Estimated by a model fitted to DFT

Calculations on Pbam Ru5Si3(010) on P6/mmm NbB2(11-20) with ML-estimated r2SCAN+rVV10 yield a W_sep of 4.29 J/m^2. Calculations on a P-3m1 Ta2C(01-11)/Fm-3m Ag(100) stack with ML-estimated r2SCAN+rVV10 yield a W_sep of 2.61 J/m^2. With ML-estimated r2SCAN+rVV10, we obtain for a Fm-3m ScB12(100)/P63/mmc Li3As(0001) stack (remark: this method failed a lab check: work of separation) a W_sep of 1.5 J/m^2. Calculations on an Im-3m Na(100)/I4/mmm Ca4Bi2O(001) stack with ML-estimated r2SCAN+rVV10 (remark: this method failed a lab check: work of separation) yield a W_sep of 0.37 J/m^2. Calculations on the Ir(111)/TiAl-terminated antiperovskite-type Ti3AlN(111) interface with ML-estimated r2SCAN+rVV10 (remark: this method has passed no lab check, and failed one on pairs that react) yield a W_sep of 5.98 J/m^2. With ML-estimated r2SCAN+rVV10, we obtain for a P63/mmc Ta2GaC(0001)/Pm-3m YMg(110) stack a W_sep of 3.36 J/m^2. With ML-estimated r2SCAN+rVV10, we obtain for a Fm-3m Yb(111)/R-3m RbLuSe2(10-14) stack (remark: this method failed a lab check: work of separation) a W_sep of 0.66 J/m^2. Calculations on an I-4 Zr3Te(110)/Ibam SiSe2(110) stack with ML-estimated r2SCAN+rVV10 (remark: this method failed a lab check: work of separation) yield a W_sep of 2.51 J/m^2.